Estimates from a network trained on simulations for possibly hypothetical materials (not calculations):

ML-r2SCAN+rVV10 with HSE06 band edges run on cubic KCl(100)/cubic ScN(100) interface finished: valence offset (film less substrate) = -3.84 eV
ML-r2SCAN+rVV10 with HSE06 band edges run on R-3m RbLuO2(0001) on P63/mmc MoTe2(0001) finished: valence offset (film less substrate) = 0.21 eV